orthorhombic NdAgTeS (Pbca) by ML-r2SCAN shifted to the HSE06 gap => n∞ 3.04
YAgGe (Imm2) by ML-r2SCAN meta-GGA => elastic modulus c11 157 GPa
orthorhombic Y₂TiSeO₆ (Ama2) by ML-r2SCAN meta-GGA => bulk modulus 101 GPa
orthorhombic Sc₂YSbO₇ (Imma) by ML-r2SCAN meta-GGA => vib. free energy (600 K) -40 meV atom⁻¹